Estimated by a model fitted to DFT

{"compound": "HfZrO4", "space_group": "Pc", "system": "La_Zr substitutional defect next to Ta at a site normally held by Zr, an ordered alloy", "method": "surrogate HSE06", "binding energy evaluated at the host's own trapped hole's level [eV]": -0.11}
{"compound": "β-Si3N4", "system": "O at an interstitial site and Zr on the Si sublattice on neighbouring sites", "method": "estimated HSE06", "binding energy at E_F = the conduction band's bottom [eV]": -0.68}
{"compound": "diamond cubic Si", "space_group": "Fd-3m", "system": "Si vacancy immediately neighbouring an interstitial Fe atom", "method": "surrogate HSE06", "binding energy (positive if they attract) (between neutral defects) [eV]": 2.13}
{"compound": "anatase TiO2", "system": "nearest-neighbor pair of a H interstitial and substitutional K on the Ti sublattice", "method": "surrogate HSE06", "E_B (neutral) [eV]": 2.89}
{"compound": "bixbyite In2O3", "space_group": "Ia-3", "system": "Ge on In's site next to interstitial N", "method": "surrogate HSE06", "binding energy (positive if they attract) (Ge_In(+1) + N_i(0) → Ge_In–N_i(+1)) [eV]": 0.51}
{"compound": "hexagonal GaN", "system": "complex of the Na_Ga substitutional defect and In substituting for Ga at nearest-neighbour separation", "method": "estimated HSE06", "neutral-state association energy [eV]": 0.04}
{"compound": "zinc-blende GaAs", "system": "nearest-neighbour configuration of the Ga monovacancy and one Br atom in place of a host As atom", "method": "ML-predicted HSE06", "binding energy of the neutral pair [eV]": 3.49}
{"compound": "monoclinic HfO2", "system": "substitutional lutetium on the hafnium sublattice next to an O_i interstitial", "method": "estimated HSE06", "stabilization energy of the pair in Lu_Hf(-1) + O_i(+2) → Lu_Hf–O_i(+1) [eV]": 0.91}
{"compound": "3C-SiC", "system": "O-on-C substitution as a nearest neighbour of the Cl_C substitutional defect", "method": "ML-estimated HSE06", "binding energy (Fermi level at the conduction band's bottom) [eV]": 1.1}
{"compound": "InGaZnO4", "space_group": "P2/m", "system": "Si on In's site next to Sn on Ga's site, an ordered alloy", "method": "ML-predicted HSE06", "equilibrium binding energy at the conduction band's bottom [eV]": -0.22}
{"compound": "diamond (C)", "system": "first-neighbour pair formed by the N_i defect and interstitial C", "method": "surrogate HSE06", "energy gain upon C_i(0) + N_i(+1) → C_i–N_i(+1) [eV]": 5.06}
{"compound": "2H-WSe2", "system": "Li_W-Sn_W pair", "method": "ML-HSE06", "binding energy of the complex formed via Li_W(0) + Sn_W(0) → Li_W–Sn_W(0) [eV]": 0.88}
{"compound": "hexagonal lanthanum oxide", "space_group": "P-3m1", "system": "phosphorus-on-lanthanum substitution next to a vanadium interstitial defect", "method": "ML-estimated HSE06 hybrid DFT", "binding energy (positive if they attract) (P_La(-3) + vanadium_i(0) → P_La–vanadium_i(-3)) [eV]": 2.26}
{"compound": "alpha-quartz SiO2", "system": "extra Cr atom between lattice sites and a single F interstitial on neighbouring sites", "method": "surrogate HSE06", "neutral binding energy [eV]": 4.38}
{"compound": "zinc-blende ZnS", "system": "substitutional Ag on the Zn sublattice paired with a Cr_i interstitial", "method": "ML-HSE06", "binding energy with pair and constituents neutral [eV]": 2.46}
{"compound": "zinc-blende GaP", "system": "Sr on Ga's site next to interstitial F", "method": "estimated HSE06", "binding energy of the pair in charge state 0 [eV]": 0.96}
{"compound": "monoclinic ZrO2", "system": "C on O's site next to Li on Zr's site", "method": "ML-HSE06", "neutral complex dissociation energy [eV]": 7.8}
{"compound": "BN", "space_group": "F-43m", "system": "Fe at a site normally held by B next to Ga substituting for B", "method": "ML-HSE06", "energy released by the reaction Fe_B(+2) + Ga_B(0) → Fe_B–Ga_B(+2) [eV]": 0.2}
{"compound": "wurtzite ZnO", "space_group": "P63mc", "system": "arsenic atom occupying a zinc site next to a Fe_i interstitial", "method": "ML-estimated HSE06", "binding energy when E_F lies at mid-gap [eV]": -0.29}
{"compound": "ceria (CeO2)", "system": "Li occupying one Ce site in the first coordination shell of substitutional Mn on the Ce site", "method": "ML-predicted HSE06", "fixed-charge binding energy (q = -1) [eV]": 0.77}
{"compound": "wurtzite AlN", "space_group": "P63mc", "system": "nearest-neighbour configuration of the H interstitial and Br on the N sublattice", "method": "ML-HSE06", "charge-neutral pair binding energy [eV]": 2.89}
{"compound": "sapphire (Al2O3)", "system": "Na_Al-Cl_i complex", "method": "ML-HSE06", "energy gain upon Na_Al(-1) + Cl_i(+1) → Na_Al–Cl_i(0) [eV]": 1.79}
{"compound": "MgO", "space_group": "Fm-3m", "system": "Sn_Mg-Cu_i pair", "method": "surrogate HSE06", "binding energy for all-neutral constituents [eV]": 0.86}
{"compound": "zinc-blende InP", "system": "C-on-In substitution with C on the P sublattice as its nearest neighbour", "method": "ML-predicted HSE06", "binding energy, neutral complex from neutral partners [eV]": 2.1}
{"compound": "monoclinic Ga2O3", "system": "As on O's site next to C on O's site", "method": "ML-predicted HSE06", "binding energy (positive if they attract) (As_O(+1) + C_O(+2) → As_O–C_O(+3)) [eV]": 2.34}
{"compound": "2H-MoS2", "space_group": "P63/mmc", "system": "Y_Mo substitution beside a Cl_S substitution", "method": "ML-predicted HSE06", "binding energy (positive if they attract) (Cl_S(+1) + Y_Mo(-2) → Cl_S–Y_Mo(-1)) [eV]": 1.42}
{"compound": "bixbyite Y2O3", "system": "O substituting for Y paired with P substituting for O", "method": "ML-estimated HSE06", "reaction energy gain for O_Y(-3) + P_O(-1) → O_Y–P_O(-4) [eV]": 1.14}